Calculated results with some random noise added

ferroelectric orthorhombic hafnium oxide, pair made of an O monovacancy and a Hf monovacancy (VO–VHf) by approximate hybrid DFT (HSE06) (remark: v_Hf–v_O(-4) may not be converged; v_Hf–v_O(-6) may not be converged) => E(4-/6-) - E_VBM 5.67 eV